Output of a DFT surrogate:

Cu₄Ga₃In₄Pd₁₁ (space group I4/mmm, No. 139); ML-DFT (r2SCAN); bulk elastic modulus 152 GPa